{"compound": "SrBiAlS4", "space_group": "P21/m", "method": "ML-HSE06", "ion-clamped dielectric constant": 6.10}